Estimated by a model fitted to DFT

HfO2 [Pca21], Lu on Hf's site next to Re on Hf's site | ML-estimated HSE06 (remark: shallow levels aren't counted) | transition level above valence band (0/-1): 4.06 eV
bulk 2H-MoS2, complex of substitutional bromine on the sulfur sublattice and a V_Mo vacancy | ML-estimated HSE06 | stabilization energy of the pair in Br_S(+1) + v_Mo(-2) → Br_S–v_Mo(-1): 1.61 eV
diamond, nearest-neighbor pair of a H_i interstitial and P at a C site | surrogate HSE06 | binding energy when E_F lies at the conduction band's bottom: 1 eV
cubic InP [F-43m], Te on P's site next to a vacancy of P | ML-predicted HSE06 (remark: shallow levels aren't counted) | transition level above valence band (+2/0): 0.81 eV
wurtzite GaN, complex of Cd on the Ga sublattice and the N interstitial at nearest-neighbour separation | ML-estimated HSE06 | binding energy of the complex formed via Cd_Ga(-1) + N_i(+1) → Cd_Ga–N_i(0): 0.84 eV
α-Al2O3, complex of Ba at an Al site and Zr substituting for Al | surrogate HSE06 | binding energy (positive if they attract) (Fermi level at the conduction band's bottom): 0.14 eV
SiC [F-43m], Co_C–V_C complex [-1], 3C | ML-predicted r2SCAN | migration barrier: 4.67 eV
cadmium telluride, N substituting for Te neighboring a vanadium interstitial defect | ML-DFT-HSE06 | binding energy for N_Te^- + vanadium_i^+ ⇌ (N_Te–vanadium_i)^0 (positive means attraction): 0.76 eV
zinc-blende ZnSe [F-43m], single Cl interstitial with one Cu atom in place of a host Zn atom as its nearest neighbour | surrogate HSE06 (remark: shallow levels aren't counted) | distance of the +1/0 level below the conduction band: 2.24 eV
α-quartz SiO2, Fe on Si's site next to Ge on Si's site | ML-HSE06 | defect-pair binding energy for Fe_Si(+1) + Ge_Si(0) → Fe_Si–Ge_Si(+1): 0.03 eV
bixbyite In2O3, tungsten on the indium site paired with a W_In substitution | estimated HSE06 | fixed-charge binding energy for W_In(+3) + W_In(+3) → W_In–W_In(+6): -2.49 eV
quartz-type GeO2, Li atom occupying a Ge site paired with Ti replacing a Ge atom | ML-HSE06 | reaction energy gain for Li_Ge(+1) + Ti_Ge(+1) → Li_Ge–Ti_Ge(+2): 1.07 eV
zircon (ZrSiO4), Ba on the Zr site paired with La at a Si site | estimated HSE06 | binding energy for E_F pinned at the valence band's top: -0.77 eV
β-Ga2O3, -3 state of As_Ga with a neighbouring V_Ga | ML-predicted r2SCAN | kinetic barrier to long-range diffusion: 2.81 eV
Rh [Fm-3m], O_Rh + V_Rh complex, fcc | surrogate r2SCAN | rate-limiting migration barrier: 1.28 eV
diamond cubic Si [Fd-3m], first-neighbour pair formed by the Fe_i defect and one Co atom in an interstitial position | ML-HSE06 (remark: shallow levels aren't counted) | +1/0 thermodynamic level below the CBM: 0.12 eV
AlN [P63mc], P on the Al site paired with a Al vacancy [-3], wurtzite | ML-r2SCAN | activation energy for migration: 2.67 eV
HfZrO4 [Pc], complex of iron at a hafnium site and an extra, interstitial oxygen atom, an ordered alloy | surrogate HSE06 (remark: shallow levels aren't counted) | transition level above valence band (+2/+1): 0.78 eV
cubic AlAs, Ga on Al's site next to La on Al's site | ML-HSE06 | pair binding energy at total charge 0: 0.05 eV
cubic Y2O3 [Ia-3], interstitial Co atom adjacent to one Al atom in place of a host Y atom | surrogate HSE06 (remark: shallow levels aren't counted) | +3/+2 ionization level above the VBM: 0.99 eV
rhombohedral LaAlO3, tantalum atom occupying an aluminum site paired with a vacancy on the aluminum site | estimated HSE06 (remark: shallow levels aren't counted) | (-2/-3) level measured from the valence band maximum: 5.32 eV
m-ZrO2, boron in place of one zirconium atom next to magnesium on the zirconium site | ML-estimated HSE06 | binding energy (positive if they attract) (Fermi level at mid-gap): 0.05 eV
GaP, Sb_i(0), zinc-blende | estimated r2SCAN | hopping barrier for long-range diffusion: 0.8 eV
hexagonal BN, silicon atom occupying a boron site next to a Zr_B substitution | estimated HSE06 (remark: shallow levels aren't counted) | (-1/-2) level measured from the valence band maximum: 5.15 eV